Predictions of a model fitted to DFT:

Ag2Al2GaSe3 (C2) by ML-r2SCANh -> static dielectric constant 10.6
GaGeV$_{5}$Zr (Pmm2, #25) by ML-DFT (r2SCAN) -> bulk modulus K 134 GPa
CoSe$_{5}$Ta$_{2}$ (Cmcm, #63) by ML-hybrid DFT (HSE06) -> predicted band-gap energy 0.00 eV
Te$_{2}$V$_{5}$ (I4/mmm, #139), (001) surface plane by ML-r2SCAN+rVV10 -> workfunction 4.12 eV
In$_{7}$N$_{4}$O$_{4}$P (Cmmm, #65) by ML-DFT (r2SCAN) -> formation energy -0.80 eV/atom
BCa$_{3}$O$_{3}$P (P6$_{3}$/mmc, #194) by ML-DFT (r2SCAN) -> static dielectric constant 12.4
Ga$_{8}$Gd$_{7}$LuO$_{24}$ (Cm, #8) by ML-DFT (r2SCAN) -> predicted band-gap energy 4.55 eV
CaNiSi$_{3}$ (I4mm, #107), Ni_Si + Si_Ni antisite pair, charge: 0 by ML-DFT (r2SCAN) -> E$_{f}$ (close antisite pair) 0.84 eV
LaSi$_{2}$ on Ga$_{2}$AsSb(110) by ML-DFT (r2SCAN) -> interfacial energy -0.09 J/m2
IO$_{2}$TcU$_{2}$Y$_{3}$ (Amm2, #38) by ML-r2SCAN+D4 -> predicted band-gap energy 0.00 eV
IrRu on amorphous SiO2 by ML-DFT (r2SCAN) (remark: a learned potential made the glass; this method failed a lab check) -> metal gate effective work function 4.54 eV
ThSn3Ru4 (R-3m) by ML-DFT (r2SCAN) -> bulk modulus K 168 GPa